Estimates for ideal, clean interfaces

Formula; Theory; Interface separation energy [J m-2]
TiSi2 (111) [Fddd] covered by tetragonal PdHg (101); estimated r2SCAN+rVV10; 2.08